ML estimates for known or invented materials (not calculations).

With ML-DFT (r2SCAN), we obtain for BaNi3Al2 in P6/mmm, hexagonal a plasma frequency of 4.36 eV.